These calculated values have been blurred a little, so none is exact

{"formula": "Si", "sg": "Fd-3m", "case": "O migration by the vacancy mechanism, diamond-cubic, on Si's site, paired with a vacancy of Si, charge -1, unpaired electrons: 1", "xc": "approximate r2SCAN", "remark": "The program warned of excitonic_instability at the lowest form or on the highest hop, so an electronic state may not be the lowest; In HSE06 the form with 3 unpaired electrons is 0.09 eV lower, and its own barrier is 2.28 eV", "ΔE_m for 3D migration [eV]": 1.9}
{"formula": "ferroelectric orthorhombic hafnium dioxide", "case": "nearest-neighbor C_O–V_O pair", "xc": "approximate HSE06", "E_bind for C_O⁺¹ + V_O⁺² ⇌ (C_O-V_O)⁺³ (positive means attraction) [eV]": 1.34}
{"formula": "GaN (gallium(III) nitride)", "case": "nearest-neighbor Cd_Ga–Zn_Ga pair", "xc": "approximate HSE06", "(-1/-2) CTL above the VBM [eV]": 1.45}